Q: What does ML-r2SCAN give for amorphous Co74La17Sr9 oxide (remark: a learned potential made the glass)?
A: The static dielectric constant is 15.8.

Task: estimate the ML-r2SCAN result for non-crystalline Hf₀.₅₆Zr₀.₃₉La₀.₀₅Ox (remark: a learned potential made the glass).
Answer: static dielectric constant 21.4

Task: estimate the ML-r2SCAN result for non-crystalline zirconium aluminum hafnium oxynitride (Zr₀.₄₆Al₀.₃Hf₀.₂₄O₁.₄₁₅N₀.₂₉) (remark: a learned potential made the glass).
Answer: static dielectric constant 20.0

Task: estimate the ML-r2SCAN result for non-crystalline hafnium aluminum oxynitride (Hf₀.₅₂Al₀.₄₈O₁.₂₁₅N₀.₃₆₃) (remark: a learned potential made the glass).
Answer: static dielectric constant 15.8

Q: What does ML-r2SCAN give for amorphous Zn44Sn38Mg18 oxide (remark: a learned potential made the glass)?
A: The static dielectric constant is 13.8.

Task: estimate the ML-r2SCAN result for non-crystalline Sb₀.₃₈Te₀.₃₄Zn₀.₂₈ (remark: a learned potential made the glass).
Answer: static dielectric constant 28.3

Q: What does ML-r2SCAN give for non-crystalline Ta₀.₅₅Al₀.₃Zr₀.₁₅Ox (remark: a learned potential made the glass)?
A: The static dielectric constant is 15.4.

Task: estimate the ML-r2SCAN result for amorphous Al46Y32B14Si8 oxynitride with 32% N (remark: a learned potential made the glass).
Answer: static dielectric constant 12.0

Q: What does ML-r2SCAN give for amorphous Mg63Fe37 oxide (remark: a learned potential made the glass)?
A: The static dielectric constant is 12.0.

Task: estimate the ML-r2SCAN result for non-crystalline B₀.₇₈Ta₀.₁₈Ge₀.₀₄Ox (remark: a learned potential made the glass).
Answer: static dielectric constant 5.94

Task: estimate the ML-r2SCAN result for non-crystalline Si₀.₄₃P₀.₃₁B₀.₁₈Al₀.₀₈Ox (remark: a learned potential made the glass).
Answer: static dielectric constant 4.10

Q: What does ML-r2SCAN give for amorphous Ir oxynitride with 43% N (remark: a learned potential made the glass)?
A: The static dielectric constant is 17.4.